Estimates for ideal, clean interfaces

At the ML-r2SCAN+rVV10 level, I4/mmm WSi2(001) with a P6/mmm La10Si8O3(10-10) overlayer shows a work of interfacial separation of 2.41 J/m2.

According to ML-r2SCAN+rVV10, Cmcm Nb2B3(010) on Ia-3 La2O3(110) (remark: this method failed a lab check: work of separation) has a work of interfacial separation of 1.55 J/m2.

At the ML-r2SCAN+rVV10 level, Pm-3m TbHg(110) with a Fd-3m YRh2(110) overlayer shows a work of interfacial separation of 3.29 J/m2.

At the ML-r2SCAN+rVV10 level, R-3m RbDyS2(10-14) with a Pnma LaScO3(111) overlayer shows a work of interfacial separation of 1.1 J/m2.

At the ML-r2SCAN+rVV10 level, Cmcm CrB(010) with a P6/mmm HfB2(11-20) overlayer shows a work of interfacial separation of 5.09 J/m2.

According to ML-r2SCAN+rVV10, P63/mmc Ti2AlN(0001) on Fm-3m Pt(100) has a work of interfacial separation of 6.58 J/m2.

According to ML-r2SCAN+rVV10, P4/mmm FePd(001) with a Pm-3m ScAl3(100) overlayer has a work of interfacial separation of 4.35 J/m2.

According to ML-r2SCAN+rVV10, C2/m TaSb2(20-1) with an Im-3m Nb(110) overlayer has a work of interfacial separation of 2.86 J/m2.

According to ML-r2SCAN+rVV10, Fm-3m Pt(111) with a Fm-3m Co(100) overlayer has a work of interfacial separation of 5.07 J/m2.

At the ML-r2SCAN+rVV10 level, P-42_1m BaS3(100) with a F-43m InP(111)B overlayer shows a work of interfacial separation of 1.33 J/m2.

At the ML-r2SCAN+rVV10 level, P63/mmc Co(10-11) on Fm-3m VN(100) shows a work of interfacial separation of 2.95 J/m2.

At the ML-r2SCAN+rVV10 level, C2/c MgGeO3(11-1) with a Cmcm La3TaO7(110) overlayer shows a work of interfacial separation of 2.09 J/m2.

At the ML-r2SCAN+rVV10 level, the interface between Cd(0001) and α-MoB-type WB(110) (remark: this method has passed no lab check, and failed one on pairs that react) shows a work of separation (WoS) of 1.72 J/m2.

According to ML-r2SCAN+rVV10, Pm-3m ScPd3(100) with a P4/mmm NbRu(110) overlayer has a work of interfacial separation of 4.1 J/m2.

According to ML-r2SCAN+rVV10, P6422 TaSi2(0001) on Pm-3m SrHg(110) has a work of interfacial separation of 2.03 J/m2.

According to ML-r2SCAN+rVV10, I-42d ZnSiAs2(110) with a R-3m KLaS2(10-11) overlayer has a work of interfacial separation of 0.3 J/m2.

At the ML-r2SCAN+rVV10 level, the interface between Sr(001) and N-terminated TaN(10−12) (tungsten carbide type) (remark: this method has passed no lab check, and failed one on pairs that react) shows a work of separation (WoS) of 1.96 J/m2.

At the ML-r2SCAN+rVV10 level, I-42d AgGaSe2(103) with a P6_3/mmc Ti3SiC2(0001) overlayer (remark: this method failed a lab check: work of separation) shows a work of interfacial separation of 3.31 J/m2.

At the ML-r2SCAN+rVV10 level, I-42d CuGaS2(101) with a Cmc2_1 Ge2ON2(100) overlayer shows a work of interfacial separation of 1.71 J/m2.

According to ML-r2SCAN+rVV10, Im-3m Li(111) on I-43d Y2C3(110) has a work of interfacial separation of 1.69 J/m2.

According to ML-r2SCAN+rVV10, P6_3/mmc ZrNi3(10-10) with an Im-3m V(110) overlayer has a work of interfacial separation of 5.04 J/m2.

At the ML-r2SCAN+rVV10 level, Fm-3m Cu(111) on Pnma SrY2O4(100) (remark: this method failed a lab check: work of separation) shows a work of interfacial separation of 0.79 J/m2.

At the ML-r2SCAN+rVV10 level, Fm-3m Cs2SnCl6(110) with a P6_3/mcm Ti5Si3(10-10) overlayer (remark: this method failed a lab check: work of separation) shows a work of interfacial separation of 1.84 J/m2.

At the ML-r2SCAN+rVV10 level, I4_1/amd BaCu2O2(001) with a Fm-3m Th(100) overlayer (remark: this method failed a lab check: work of separation) shows a work of interfacial separation of 2.32 J/m2.